Machine-learning estimates, not calculations

film of CaZnF4(101) on AlInN2(100) [wurtzite (11-20)] by surrogate r²SCAN+rVV10 → work of separation 1.98 J/m²
film of TbZn(110) on ScRh3(100) by surrogate r²SCAN+rVV10 → work of separation 4.12 J/m²
film of yttrium phosphide (100) on Zr2InN(0001) by surrogate r²SCAN+rVV10 → work of separation 2.58 J/m²
film of diiridium phosphide (111) on V3Ge(100) by surrogate r²SCAN+rVV10 → work of separation 4.65 J/m²
film of AuSn4(010) on dihafnium sulfide (10-12) by surrogate r²SCAN+rVV10 → work of separation 2.58 J/m²
Fm-3m Ni(111) on Fm-3m La(111) by surrogate r²SCAN+rVV10 → work of separation 3.63 J/m²
R-3m KLaTe2(0001) on P-3m1 SrZn2P2(0001) by surrogate r²SCAN+rVV10 → work of separation 0.25 J/m²
film of trititanium aluminide (10-10) on cubic hafnium oxide (111) by surrogate r²SCAN+rVV10 (remark: this method failed a lab check: work of separation) → work of separation 2.1 J/m²
film of ferroelectric orthorhombic zirconia(110) on magnesium telluride (11-20) by surrogate r²SCAN+rVV10 → work of separation 0.93 J/m²
Pnma TiSi(001) on Fm-3m ErSb(100) by surrogate r²SCAN+rVV10 → work of separation 1.48 J/m²
film of aluminum(100) on Ru5Si3(110) by surrogate r²SCAN+rVV10 → work of separation 4.13 J/m²
copper(111)–potassium bromide (001) (rock salt type) interface by surrogate r²SCAN+rVV10 (remark: this method failed a lab check: a work of adhesion's change between two substrates) → work of separation 0.41 J/m²
film of titanium hydride (101) on 4H silicon carbide (0001)B by surrogate r²SCAN+rVV10 (remark: this method failed a lab check: work of separation) → work of separation 3.24 J/m²
film of Nb5N6(0001) on lutetium monosulfide (100) by surrogate r²SCAN+rVV10 → work of separation 1.37 J/m²
Fm-3m PbS(100) on C2/m Ga4GeO8(001) by surrogate r²SCAN+rVV10 → work of separation 0.76 J/m²
Ba(110) on W2C(111) (ζ-Fe2N structure) by surrogate r²SCAN+rVV10 (remark: this method has passed no lab check, and failed one on pairs that react) → work of separation 2.01 J/m²